A fitted model's guesses for real and hypothetical materials (not calculations)

ML-HSE06 on a learned potential's paths predicts that cadmium diffusion via vacancies in ordered Mg$_{0.25}$Cd$_{0.25}$Zn$_{0.5}$As in P2$_{1}$ (ion charge: 3, path: the easiest) has a diffusion barrier of 1.00 eV.
ML-r2SCAN on a learned potential's paths predicts that W migration by the vacancy mechanism in Ti3WSiB7 in Cmcm (path: the easiest) has a diffusion barrier of 4.42 eV.
ML-r2SCAN on a learned potential's paths predicts that Cu$_{\mathrm{i}}$ migration in HgCu$_{3}$ in P6$_{3}$/mmc (path: the easiest) has a diffusion barrier of 0.06 eV.
ML-r2SCAN on a learned potential's paths gives Fe$_{\mathrm{i}}$ migration in SnFe$_{2}$HoYGe$_{3}$ in I4/m (path: the easiest) a diffusion barrier of 0.84 eV.
ML-r2SCAN on a learned potential's paths gives Li$_{\mathrm{i}}$ migration in LiSr$_{3}$N in Pm-3m (path: the easiest) a diffusion barrier of 0.29 eV.
ML-r2SCAN on a learned potential's paths gives nitrogen diffusion via vacancies in SnY$_{3}$CN in P-3m1 (path: the easiest) a diffusion barrier of 2.51 eV.
ML-r2SCAN on a learned potential's paths gives Te$_{\mathrm{i}}$ migration in TeS$_{2}$O$_{8}$ in C2/m (ion charge: 3, path: the easiest) a diffusion barrier of 0.74 eV.
ML-HSE06 on a learned potential's paths gives oxygen diffusion via vacancies in SnSrO$_{3}$ in Pm-3m (ion charge: -2, path: the easiest) a diffusion barrier of 0.53 eV.
ML-r2SCAN+rVV10 on a learned potential's paths predicts that selenium diffusion via vacancies in Bi$_{2}$Se$_{3}$ in C2/m (ion charge: -2, path: the easiest) has a diffusion barrier of 1.00 eV.
ML-r2SCAN on a learned potential's paths gives lithium diffusion via vacancies in DyLiO$_{2}$ in Pnma (ion charge: 2, path: the easiest) a diffusion barrier of 0.68 eV.
ML-r2SCAN on a learned potential's paths gives gallium diffusion via vacancies in AlGaBN$_{3}$ in Cc (ion charge: 2, path: the easiest) a diffusion barrier of 1.79 eV.
ML-r2SCAN on a learned potential's paths predicts that Zn$_{\mathrm{i}}$ migration in Zn$_{3}$Ti$_{2}$ in Cmcm (path: the easiest) has a diffusion barrier of 0.16 eV.